1. tetragonal BaCu$_2$O$_2$ (001)/cubic CeO$_2$ (111) interface: ML-r²SCAN+rVV10 with HSE06 band edges barrier height for holes going from BaCu$_2$O$_2$ to CeO$_2$ 1.84 eV
2. rhombohedral InSe (0001)/monoclinic La$_2$SiO$_5$ (010) interface: ML-r²SCAN+rVV10 with HSE06 band edges barrier height for holes going from InSe to La$_2$SiO$_5$ 1.26 eV
3. rhombohedral NaHoS$_2$ (10-14)/thortveitite-type In$_2$Si$_2$O$_7$ (010) interface: ML-r²SCAN+rVV10 with HSE06 band edges (remark: 4f levels left out) barrier height for holes going from NaHoS$_2$ to In$_2$Si$_2$O$_7$ 2.14 eV
4. tetragonal SrO$_2$ (001)/monoclinic ScTaO$_4$ (010) interface: ML-r²SCAN+rVV10 with HSE06 band edges barrier height for holes going from SrO$_2$ to ScTaO$_4$ 1.10 eV
5. orthorhombic Au$_2$O$_3$ (100)/monoclinic Ga$_4$GeO$_8$ (20-1) interface: ML-r²SCAN+rVV10 with HSE06 band edges barrier height for holes going from Au$_2$O$_3$ to Ga$_4$GeO$_8$ 1.56 eV
6. hexagonal GaN (10-10)/trigonal SrMg$_2$As$_2$ (0001) interface: ML-r²SCAN+rVV10 with HSE06 band edges barrier height for holes going from GaN to SrMg$_2$As$_2$ -1.28 eV
7. Fm-3m Be2C(111) on Fm-3m SrF2(111): ML-r²SCAN+rVV10 with HSE06 band edges barrier height for holes going from Be$_2$C to SrF$_2$ 6.83 eV
8. P4/nmm SnO(001) on Pnma Sb2Se3(100): ML-r²SCAN+rVV10 with HSE06 band edges barrier height for holes going from SnO to Sb$_2$Se$_3$ 0.95 eV
9. orthorhombic LaLuO$_3$ (100)/cubic TiPtGe (110) interface, coincidence cell 2: ML-r²SCAN+rVV10 with HSE06 band edges barrier height for holes going from LaLuO$_3$ to TiPtGe -3.20 eV
10. hexagonal perovskite Ba$_5$Nb$_4$O$_{15}$ (0001)/hexagonal CuScO$_2$ (11-20) interface: ML-r²SCAN+rVV10 with HSE06 band edges barrier height for holes going from Ba$_5$Nb$_4$O$_{15}$ to CuScO$_2$ -2.57 eV
11. cubic RuS$_2$ (100)/rhombohedral NdAlO$_3$ (10-14) interface: ML-r²SCAN+rVV10 with HSE06 band edges (remark: 4f levels left out) barrier height for holes going from RuS$_2$ to NdAlO$_3$ 1.90 eV
12. orthorhombic Al$_4$CO$_4$ (110)/orthorhombic BaB$_2$Se$_6$ (001) interface: ML-r²SCAN+rVV10 with HSE06 band edges barrier height for holes going from Al$_4$CO$_4$ to BaB$_2$Se$_6$ -1.18 eV
13. hexagonal SrIn$_2$P$_2$ (10-10)/trigonal SiO$_2$ (10-11) interface, coincidence cell 2: ML-r²SCAN+rVV10 with HSE06 band edges barrier height for holes going from SrIn$_2$P$_2$ to SiO$_2$ 5.22 eV
14. cubic perovskite KTaO$_3$ (110)/orthorhombic Bi$_2$SiO$_5$ (110) interface, coincidence cell 2: ML-r²SCAN+rVV10 with HSE06 band edges barrier height for holes going from KTaO$_3$ to Bi$_2$SiO$_5$ -0.75 eV
15. cubic MgS (100)/orthorhombic RbO (011) interface: ML-r²SCAN+rVV10 with HSE06 band edges barrier height for holes going from MgS to RbO -2.66 eV
16. P4/nmm LaCuOSe(100) on P-3m1 SnS2(0001): ML-r²SCAN+rVV10 with HSE06 band edges barrier height for holes going from LaCuOSe to SnS$_2$ 1.74 eV
17. rhombohedral SrCN$_2$ (01-12)/tetragonal InGaP$_2$ (100) [zincblende (110)] interface: ML-r²SCAN+rVV10 with HSE06 band edges barrier height for holes going from SrCN$_2$ to InGaP$_2$ -1.89 eV
18. orthorhombic SnWO$_4$ (010)/monoclinic LaNbO$_4$ (22-1) interface: ML-r²SCAN+rVV10 with HSE06 band edges barrier height for holes going from SnWO$_4$ to LaNbO$_4$ 2.27 eV
19. R3m BaTiO3(11-20) on R-3m NaLuS2(10-14): ML-r²SCAN+rVV10 with HSE06 band edges barrier height for holes going from BaTiO$_3$ to NaLuS$_2$ -2.36 eV
20. trigonal CaZn$_2$P$_2$ (10-11)/tetragonal Ga$_2$AsP (100) [zincblende (110)] interface: ML-r²SCAN+rVV10 with HSE06 band edges barrier height for holes going from CaZn$_2$P$_2$ to Ga$_2$AsP 0.29 eV
21. orthorhombic Cs$_2$Se$_3$ (010)/orthorhombic RuP$_2$ (101) interface: ML-r²SCAN+rVV10 with HSE06 band edges barrier height for holes going from Cs$_2$Se$_3$ to RuP$_2$ -0.72 eV
22. trigonal BaZnO$_2$ (0001)/orthorhombic LaGaO$_3$ (100) interface: ML-r²SCAN+rVV10 with HSE06 band edges barrier height for holes going from BaZnO$_2$ to LaGaO$_3$ 0.79 eV
23. cubic CaS (100)/CaZn$_2$Sb$_2$ (0001) [P-3m1] interface: ML-r²SCAN+rVV10 with HSE06 band edges barrier height for holes going from CaS to CaZn$_2$Sb$_2$ -2.44 eV
24. P63mc CdSe(11-20) on P63/mmc MoTe2(0001): ML-r²SCAN+rVV10 with HSE06 band edges barrier height for holes going from CdSe to MoTe$_2$ -0.82 eV
25. TiO$_2$ (112) [I4$_1$/amd]/hexagonal ZnO (11-20) interface, coincidence cell 2: ML-r²SCAN+rVV10 with HSE06 band edges barrier height for holes going from TiO$_2$ to ZnO -0.41 eV
26. P63/mmc CuScO2(10-10) on I-4 Cu2ZnSnS4(100): ML-r²SCAN+rVV10 with HSE06 band edges barrier height for holes going from CuScO$_2$ to Cu$_2$ZnSnS$_4$ -0.38 eV
27. cubic CaTe (100)/orthorhombic SnS (100) interface: ML-r²SCAN+rVV10 with HSE06 band edges barrier height for holes going from CaTe to SnS 0.00 eV
28. tetragonal ZnSiAs$_2$ (110)/orthorhombic LaScO$_3$ (100) interface: ML-r²SCAN+rVV10 with HSE06 band edges barrier height for holes going from ZnSiAs$_2$ to LaScO$_3$ 3.37 eV
29. orthorhombic GeSe (100)/InSe (0001) [P6$_3$/mmc] interface: ML-r²SCAN+rVV10 with HSE06 band edges barrier height for holes going from GeSe to InSe 0.78 eV
30. cubic CuCl (110)/cubic BaSe (100) interface: ML-r²SCAN+rVV10 with HSE06 band edges barrier height for holes going from CuCl to BaSe 0.22 eV
31. γ-Mg$_2$GeO$_4$ (110)/monoclinic La$_2$Si$_2$O$_7$ (011) interface: ML-r²SCAN+rVV10 with HSE06 band edges barrier height for holes going from Mg$_2$GeO$_4$ to La$_2$Si$_2$O$_7$ -0.86 eV
32. orthorhombic Ba$_2$In$_2$O$_5$ (100)/rhombohedral Tl$_2$O (0001) interface: ML-r²SCAN+rVV10 with HSE06 band edges barrier height for holes going from Ba$_2$In$_2$O$_5$ to Tl$_2$O -0.11 eV